Output of a DFT surrogate for known or invented materials (not first-principles results):

formula	space group	system	method	formation energy of a close antisite pair [eV]
CH4NaO7P2Sm	P2_1/c	samarium–carbon anti-site defect pair, charge: 0	ML-r2SCAN	6.0